Estimates, from a fitted model

# ML-estimated E_g [eV]; ML-estimated melting point [K]
Ga₄PtCs₂S₉: 2.48, 1214
GaRbSe₂: 2.71, 1065
LiMgV0.8P0.2O4: 3.51, 1400
Ho2S2.97O0.03 [P21/m]: 2.58, 1911
YSeI: 3.00, 1570
Pd₀.₉Pt₀.₁S: 0.85, 1269
Ce3ErS5Br2 [Cc]: 2.15, 1704
GaMg₂SrN₃: 2.66, 1589
Be0.85Co0.15O: 4.40, 1983
CuRh₀.₄Nd₁.₆O₄: 1.40, 1859
Dy2S4Zn: 2.78, 1762
CsSrAsSe4 [Pnma]: 1.93, 950
Sn₃Cr₂Rb₃P₅: 0.72, 1075
Tb₂Te₃.₉Se₀.₁O₁₁: 3.69, 1262
K0.6Cs0.4TbSe4: 1.71, 1219
K0.75Rb0.25ClO3: 7.85, 544